NaNbO₃/BaGe₀.₂₅Hf₀.₇₅O₃ on KNbO₃(001) was studied in an ML model of a dielectric-dependent hybrid + SOC (remark: this method failed a lab check), where its electron barrier from the first layer into the second equals 2.59 eV.
Within an ML model of a dielectric-dependent hybrid + SOC, β-AlGaO3/β-Ga2O3 on β-Al1.5In0.25Ga0.25O3(−201) (remark: this method failed a lab check) is found to have an electron barrier from the first layer into the second of -0.87 eV.
β-Ga₁.₅In₀.₅O₃/β-Ga₂O₃ on β-Ga₂O₃(001) was studied in an ML model of a dielectric-dependent hybrid + SOC (remark: this method failed a lab check), where its electron barrier from the first layer into the second equals 0.34 eV.
Within an ML model of a dielectric-dependent hybrid + SOC, BaTi₀.₂₅Hf₀.₇₅O₃/PbZrO₃ on YInO₃(001) (remark: this method failed a lab check) is found to have an electron barrier from the first layer into the second of -0.12 eV.
Within an ML model of a dielectric-dependent hybrid + SOC, BiAl0.75Ga0.25O3/AgNbO3 on BiAl0.75Ga0.25O3(001) (remark: this method failed a lab check) is found to have an electron barrier from the first layer into the second of -0.90 eV.
Within an ML model of a dielectric-dependent hybrid + SOC, KNb₀.₇₅Ta₀.₂₅O₃/BaTi₀.₇₅Sn₀.₂₅O₃ on K₀.₅Ag₀.₅NbO₃(001) (remark: this method failed a lab check) is found to have an electron barrier from the first layer into the second of 0.48 eV.
Within an ML model of a dielectric-dependent hybrid + SOC, Ba₀.₅Sr₀.₅Sn₀.₂₅Ge₀.₇₅O₃/Ca₀.₅Ba₀.₅ZrO₃ on LSAT(001) (remark: this method failed a lab check) is found to have an electron barrier from the first layer into the second of 2.92 eV.
Ag₀.₅Na₀.₅NbO₃/KNbO₃ on KTaO₃(001) was studied in an ML model of a dielectric-dependent hybrid + SOC (remark: this method failed a lab check), where its electron barrier from the first layer into the second equals -0.18 eV.
β-Al₂O₃/β-In₀.₅Al₁.₅O₃ on β-In₀.₅Ga₁.₅O₃(−201) was studied in an ML model of a dielectric-dependent hybrid + SOC (remark: this method failed a lab check), where its electron barrier from the first layer into the second equals -0.54 eV.
β-Al0.5In0.25Ga1.25O3/β-Al0.75Ga1.25O3 on β-Al0.75In0.25GaO3(010) was studied in an ML model of a dielectric-dependent hybrid + SOC (remark: this method failed a lab check), where its electron barrier from the first layer into the second equals 0.55 eV.
PbSnO₃/LaGaO₃ on PbSnO₃(001) was studied in an ML model of a dielectric-dependent hybrid + SOC (remark: this method failed a lab check), where its electron barrier from the first layer into the second equals 1.65 eV.
β-Ga₀.₅Al₁.₅O₃/β-AlGaO₃ on β-Al₀.₅In₀.₅GaO₃(001) was studied in an ML model of a dielectric-dependent hybrid + SOC (remark: this method failed a lab check), where its electron barrier from the first layer into the second equals -0.36 eV.
PbZrO3/Sr0.5Pb0.5Zr0.25Sn0.75O3 on Ba0.5Pb0.5Hf0.25Sn0.75O3(001) was studied in an ML model of a dielectric-dependent hybrid + SOC (remark: this method failed a lab check), where its electron barrier from the first layer into the second equals 0.49 eV.
Sr₀.₅Ba₀.₅TiO₃/KSb₀.₂₅Ta₀.₇₅O₃ on La₀.₅Y₀.₅ScO₃(001) was studied in an ML model of a dielectric-dependent hybrid + SOC (remark: this method failed a lab check), where its electron barrier from the first layer into the second equals 0.23 eV.
Within an ML model of a dielectric-dependent hybrid + SOC, CaSnO₃/Ba₀.₅Pb₀.₅Sn₀.₂₅Ti₀.₇₅O₃ on SrZrO₃(001) (remark: this method failed a lab check) is found to have an electron barrier from the first layer into the second of -0.34 eV.
Within an ML model of a dielectric-dependent hybrid + SOC, PbHfO₃/NaTaO₃ on Ba₀.₅Sr₀.₅Zr₀.₂₅Ge₀.₇₅O₃(001) (remark: this method failed a lab check) is found to have an electron barrier from the first layer into the second of 0.12 eV.
Within an ML model of a dielectric-dependent hybrid + SOC, Sr₀.₅Ba₀.₅TiO₃/BaSn₀.₂₅Hf₀.₇₅O₃ on KTaO₃(001) (remark: this method failed a lab check) is found to have an electron barrier from the first layer into the second of 2.42 eV.
Within an ML model of a dielectric-dependent hybrid + SOC, SrSnO3/PbHf0.25Ti0.75O3 on SrTiO3(001) (remark: this method failed a lab check) is found to have an electron barrier from the first layer into the second of -0.48 eV.
Within an ML model of a dielectric-dependent hybrid + SOC, PbTiO₃/CaSn₀.₅Zr₀.₅O₃ on Sr₀.₅Pb₀.₅Sn₀.₂₅Ti₀.₇₅O₃(001) (remark: this method failed a lab check) is found to have an electron barrier from the first layer into the second of 2.67 eV.
Within an ML model of a dielectric-dependent hybrid + SOC, β-Ga₀.₅Al₁.₅O₃/β-Ga₁.₂₅Al₀.₇₅O₃ on β-Ga₂O₃(001) (remark: this method failed a lab check) is found to have an electron barrier from the first layer into the second of -0.64 eV.
Bi₀.₅La₀.₅AlO₃/LaAlO₃ on K₀.₅Na₀.₅NbO₃(001) was studied in an ML model of a dielectric-dependent hybrid + SOC (remark: this method failed a lab check), where its electron barrier from the first layer into the second equals 1.02 eV.
Within an ML model of a dielectric-dependent hybrid + SOC, β-Ga₁.₇₅In₀.₂₅O₃/β-Ga₁.₂₅Al₀.₇₅O₃ on β-Al₀.₅Ga₁.₅O₃(−201) (remark: this method failed a lab check) is found to have an electron barrier from the first layer into the second of 0.68 eV.
LaScO₃/BaTi₀.₇₅Sn₀.₂₅O₃ on PbTiO₃(001) was studied in an ML model of a dielectric-dependent hybrid + SOC (remark: this method failed a lab check), where its electron barrier from the first layer into the second equals -2.81 eV.
Within an ML model of a dielectric-dependent hybrid + SOC, K₀.₅Ag₀.₅Nb₀.₇₅Sb₀.₂₅O₃/LaAlO₃ on SrTiO₃(001) (remark: this method failed a lab check) is found to have an electron barrier from the first layer into the second of 2.37 eV.
Within an ML model of a dielectric-dependent hybrid + SOC, β-Al0.5In0.25Ga1.25O3/β-AlIn0.25Ga0.75O3 on β-Al0.5Ga1.5O3(001) (remark: this method failed a lab check) is found to have an electron barrier from the first layer into the second of 0.35 eV.
KNbO₃/PbTiO₃ on LaGa₀.₂₅Sc₀.₇₅O₃(001) was studied in an ML model of a dielectric-dependent hybrid + SOC (remark: this method failed a lab check), where its electron barrier from the first layer into the second equals 0.44 eV.
Within an ML model of a dielectric-dependent hybrid + SOC, NaTaO3/KNbO3 on NaTa0.25Nb0.75O3(001) (remark: this method failed a lab check) is found to have an electron barrier from the first layer into the second of -1.18 eV.
Within an ML model of a dielectric-dependent hybrid + SOC, CaHf₀.₇₅Zr₀.₂₅O₃/YScO₃ on LSAT(001) (remark: this method failed a lab check) is found to have an electron barrier from the first layer into the second of 0.81 eV.
SrTi₀.₅Hf₀.₅O₃/Pb₀.₅Sr₀.₅TiO₃ on AgNbO₃(001) was studied in an ML model of a dielectric-dependent hybrid + SOC (remark: this method failed a lab check), where its electron barrier from the first layer into the second equals -0.91 eV.
β-Ga2O3/β-Al1.25Ga0.75O3 on β-Ga2O3(001) was studied in an ML model of a dielectric-dependent hybrid + SOC (remark: this method failed a lab check), where its electron barrier from the first layer into the second equals 1.09 eV.
Ba0.5Pb0.5HfO3/PbTiO3 on SrTiO3(001) was studied in an ML model of a dielectric-dependent hybrid + SOC (remark: this method failed a lab check), where its electron barrier from the first layer into the second equals -1.00 eV.
β-Ga₁.₂₅Al₀.₇₅O₃/β-Ga₁.₇₅In₀.₂₅O₃ on β-In₀.₂₅Ga₁.₇₅O₃(−201) was studied in an ML model of a dielectric-dependent hybrid + SOC (remark: this method failed a lab check), where its electron barrier from the first layer into the second equals -0.55 eV.